Output of a DFT surrogate for possibly hypothetical materials (not first-principles results)

Y3Ta2Al12Ni6Ru [F-43m] | ML-DFT (r2SCAN) | interband ε2 (3 eV) 15.1
Nb<sub>2</sub>GeS<sub>4</sub> [P2<sub>1</sub>/m] | ML-r2SCAN+rVV10 | net magnetic moment 0.000 μB per atom
Fe<sub>3</sub>AlTi<sub>2</sub>Y<sub>2</sub> [I4mm] | ML-DFT (r2SCAN) | lowest plasma frequency 1.99 eV
Ge<sub>2</sub>ON<sub>2</sub> [Pnma] | ML-r2SCAN + spin-orbit coupling | valence spin splitting coefficient α 0.0000 eV Å
Ni<sub>3</sub>UPuCs<sub>4</sub>Cl<sub>15</sub> [P-1] | ML-r2SCAN+U+rVV10 shifted to the HSE06 gap | direct absorption at 589 nm 0.0 per μm
LiPt<sub>2</sub>Ti [P4/mmm] | ML-DFT (r2SCAN) | rms Fermi velocity 5.59 ×10⁵ m/s
Sn<sub>2</sub>Cu<sub>6</sub>Se<sub>2</sub>S<sub>3</sub>O<sub>3</sub> [Cm] | ML-DFT (r2SCAN) | colour CIELAB (L*) 55.2
AgCl<sub>6</sub>H [C2/m] | ML-DFT (r2SCAN) | distance to the next conduction band 1.45 eV